Estimates, from a fitted model

# ML-estimated enthalpy of formation ΔH_f [eV/atom]; ML-estimated room-temperature thermal conductivity [W/(cm K)]; ML-estimated volume per atom [Å³ per atom]
Cs4CdBi2F12 is -2.65 0.0055 20
In₃CaNa₃KF₁₅ is -3.07 0.015 14.2
InIO is -1.29 0.028 25
Fe₂GeTe₄ is -0.18 0.014 25
BaH4SO6 is -1.75 0.011 11.4
MnCdO₃ is -1.68 0.033 10.9
Al0.18Fe0.82Ni3 [Pm-3m] is -0.17 0.69 11.2
MgHBrO is -1.91 0.028 14.5
Rb2SnF6 is -2.97 0.023 16.9
Sn₃Fe is -0.02 0.080 21
KB₈ is -0.12 0.41 10.2
GdSi2 is -0.61 0.24 18.6
Zr₅Mg₁₄O₂₄ is -3.35 0.053 10.7
NdBa₃P₃ is -1.36 0.009 31
WPbO₃ is -1.68 0.059 13.1
BiBa is -1.05 0.038 42
NdLi₁₂Sb₅ is -0.76 0.022 19.7
TmNi8Fe4 is -0.19 0.26 12.4
TiHf₂Sr₃O₉ is -3.60 0.038 13.0
CsGa3NiH12 is -0.10 0.014 14.0
Cu₅₁Y₁₄ is -0.20 0.37 15.5
Fe₃Cr₂Ge₃O₁₂ [No. 230] is -1.96 0.042 10.5
Au₂Lu₂Si is -0.83 0.15 20
IrIn₂ is -0.27 0.26 20
Be₂F₈Rb₂Sr is -3.60 0.013 14.9
Cs2TeI4 is -1.05 0.0036 49
Ba4Se3 is -2.02 0.010 36
VTi₃O₄ is -2.67 0.064 10.2
Br2O is -0.01 0.017 25
Ni₂Mn is -0.13 0.50 11.9
ClO2 [Im-3] is 0.03 0.028 17.3
orthorhombic CoGdO₃ is -2.59 0.055 10.5